# A fitted model's guesses for known or invented materials (not calculations)

With ML-r2SCAN, we obtain for Gd2CO5 (space group Pnma) a c-axis electron effective mass of 15 m₀.
Calculations on SiVO4 (space group I-4) with ML-r²SCAN+U yield a c-axis electron effective mass of 7 m₀.
Calculations on BaSbPO6 (space group P312) with ML-r2SCAN yield a c-axis electron effective mass of 0.7 m₀.
Calculations on ZnMg4PuRaS8 (space group Pnma) with ML-r²SCAN+rVV10 yield a c-axis electron effective mass of 14 m₀.
Calculations on BaHfMg2GeSe7 (space group P-1) with ML-r²SCAN+rVV10 yield a c-axis electron effective mass of 1.1 m₀.
With ML-r2SCAN, we obtain for InHfSbO6 (space group P-31c) a c-axis electron effective mass of 0.4 m₀.
With ML-r²SCAN+U, we obtain for MgMn4O10 (space group Pmm2) a c-axis electron effective mass of 8 m₀.
With ML-r2SCAN, we obtain for Cu2SrO3 (space group P4bm) a c-axis electron effective mass of 26 m₀.
With ML-r2SCAN, we obtain for Mo2Sr3O9 (space group Pnma) a c-axis electron effective mass of 4 m₀.
With ML-r2SCAN, we obtain for ReCs2H9 (space group P4/mnc) a c-axis electron effective mass of 1.8 m₀.
Calculations on astatine monobromide (space group Cmcm) with ML-r²SCAN+rVV10 yield a c-axis electron effective mass of 0.5 m₀.
Calculations on NaTlSe2O8 (space group R-3) with ML-r2SCAN yield a c-axis electron effective mass of 0.7 m₀.
With ML-r²SCAN+rVV10, we obtain for Na2LiSbCl6 (space group R3) a c-axis electron effective mass of 1.9 m₀.
With ML-r²SCAN+rVV10, we obtain for CdLaRbTe3 (space group Cmcm) a c-axis electron effective mass of 1.0 m₀.
With ML-r²SCAN+rVV10, we obtain for CdZn2GeSe4 (space group I-42m) a c-axis electron effective mass of 0.5 m₀.
With ML-r2SCAN, we obtain for Zn3Na2S4 (space group Pbca) a c-axis electron effective mass of 0.27 m₀.
Calculations on Mn2GeTe2IrO4 (space group Pm) with ML-r2SCAN yield a c-axis electron effective mass of 1.7 m₀.
Calculations on BeAg2GeO4 (space group Pca2_1) with ML-r2SCAN yield a c-axis electron effective mass of 0.4 m₀.
With ML-r2SCAN, we obtain for BaZnOS (space group Cmcm) a c-axis electron effective mass of 0.5 m₀.
With ML-r²SCAN+rVV10, we obtain for Sr2SiS4 (space group Ama2) a c-axis electron effective mass of 0.7 m₀.
Calculations on MnTlNaI4 (space group I-4) with ML-r²SCAN+U+rVV10 yield a c-axis electron effective mass of 4 m₀.
With ML-r²SCAN+U, we obtain for barium cobaltite (space group P6_3/mmc) a c-axis electron effective mass of 7 m₀.
With ML-r²SCAN+U, we obtain for Mn4Nd3O12 (space group P2_12_12) a c-axis electron effective mass of 1.7 m₀.
With ML-r2SCAN, we obtain for BiP3O9 (space group C2221) a c-axis electron effective mass of 2.0 m₀.